1. melt-quenched amorphous S-Sb-Te (38 at.% Sb and 21 at.% Te, balance S): ML-r2SCAN+rVV10 (remark: a learned potential made the glass) material density 4.74 g/cm3
2. TiS3 monolayer on an Al(111) electrode: ML-r2SCAN+rVV10 with HSE06 band edges (remark: this method failed a lab check) electron Schottky barrier 0.16 eV